Machine-learning estimates, not calculations

estimated r²SCAN+rVV10 run on Ag (111) (Fm-3m) on top of NaBr (100) (Fm-3m) (remark: this method failed a lab check: work of separation) finished: work of separation (WoS) = 0.39 J m⁻²
estimated r²SCAN+rVV10 run on LaPd3 (111) (Pm-3m) on top of Ba4Ta2O9 (0001) (P6_3/m) (remark: this method failed a lab check: work of separation) finished: work of separation (WoS) = 1.14 J m⁻²
estimated r²SCAN+rVV10 run on Ag (100) (Fm-3m) on top of HoHg (100) (Pm-3m) finished: work of separation (WoS) = 2.32 J m⁻²
estimated r²SCAN+rVV10 run on Li(110) on Ti-ended Ti2AlN(0001) (211 MAX structure) (remark: this method has passed no lab check, and failed one on pairs that react) finished: interfacial cleavage energy = 2.3 J m⁻²
estimated r²SCAN+rVV10 run on PtSn (10-10) (P6_3/mmc) on top of Mg (0001) (P6_3/mmc) finished: work of separation (WoS) = 1.66 J m⁻²
estimated r²SCAN+rVV10 run on CuAl2 (110) (I4/mcm) on top of IrGe4 (0001) (P3_121) finished: work of separation (WoS) = 2.3 J m⁻²
estimated r²SCAN+rVV10 run on Pm-3m NbIr3(110) on F-43m CdTe(110) (remark: this method failed a lab check: work of separation) finished: work of separation (WoS) = 2.23 J m⁻²
estimated r²SCAN+rVV10 run on SrAg5 (0001) (P6/mmm) on top of Ti3InN (100) (Pm-3m) finished: work of separation (WoS) = 1.98 J m⁻²
estimated r²SCAN+rVV10 run on LiZnN (100) (F-43m) on top of BaTe (100) (Fm-3m) finished: work of separation (WoS) = 0.74 J m⁻²
estimated r²SCAN+rVV10 run on ThP (100) (Fm-3m) on top of NbN (10-10) (P-6m2) finished: work of separation (WoS) = 1.88 J m⁻²
estimated r²SCAN+rVV10 run on PtSb (10-10) (P6_3/mmc) on top of V3S (110) (I-42m) finished: work of separation (WoS) = 1.87 J m⁻²
estimated r²SCAN+rVV10 run on PdHg (101) (P4/mmm) on top of LiGa (111) (Fd-3m) finished: work of separation (WoS) = 1.41 J m⁻²
estimated r²SCAN+rVV10 run on ZrIr3 (111) (Pm-3m) on top of PdTe (0001) (P6_3/mmc) finished: work of separation (WoS) = 2.94 J m⁻²
estimated r²SCAN+rVV10 run on Bi2Al4O9 (010) (Pbam) on top of AlGaAs2 (112) (P-4m2) [zincblende (110)] finished: work of separation (WoS) = 0.79 J m⁻²
estimated r²SCAN+rVV10 run on PbClF (001) (P4/nmm) on top of Sb2Se3 (101) (Pnma) finished: work of separation (WoS) = 0.21 J m⁻²
estimated r²SCAN+rVV10 run on Os(0001) on Li2CO3(001) (zabuyelite structure) (remark: this method failed a lab check: a work of adhesion's change between two substrates) finished: interfacial cleavage energy = 0.46 J m⁻²
estimated r²SCAN+rVV10 run on Pnma Cr3C2(001) on P-62m TaN(10-10) finished: work of separation (WoS) = 5.66 J m⁻²
estimated r²SCAN+rVV10 run on Hf (0001)/AlN (10−10) (wurtzite structure) stack (remark: this method failed its lab check) finished: interfacial cleavage energy = 2.84 J m⁻²
estimated r²SCAN+rVV10 run on P6/mmm SrAg5(10-10) on I41/amd TiO2(101) (remark: this method failed a lab check: work of separation) finished: work of separation (WoS) = 1.35 J m⁻²
estimated r²SCAN+rVV10 run on Pd5B2 (100) (C2/c) on top of Hf3Ge2 (110) (P4/mbm) finished: work of separation (WoS) = 4.01 J m⁻²
estimated r²SCAN+rVV10 run on YB4 (001) (P4/mbm) on top of LiC (011) (Immm) (remark: this method failed a lab check: work of separation) finished: work of separation (WoS) = 2.35 J m⁻²
estimated r²SCAN+rVV10 run on MoO2 (101) (P4_2/mnm) on top of PtF4 (100) (Fdd2) (remark: this method failed a lab check: work of separation) finished: work of separation (WoS) = 2.88 J m⁻²
estimated r²SCAN+rVV10 run on HfMo2 (110) (Fd-3m) on top of Na2O (110) (Fm-3m) (remark: this method failed a lab check: work of separation) finished: work of separation (WoS) = 2.28 J m⁻²
estimated r²SCAN+rVV10 run on Pd (100) (Fm-3m) on top of Mg2PN3 (100) (Cmc2_1) (remark: this method failed a lab check: work of separation) finished: work of separation (WoS) = 1.69 J m⁻²